Surrogate-model predictions

4H-SiC, Si at a C site paired with a C vacancy by surrogate HSE06 => complex binding energy for total charge +2 0.81 eV